Calculated results with some random noise added

| compound | space group | case | functional | pair binding energy for a Fermi level at the conduction band's bottom [eV] |
|---|---|---|---|---|
| 4H-SiC | P63mc | As occupying one Si site immediately neighbouring an interstitial F atom | approximate HSE06 | 0.53 |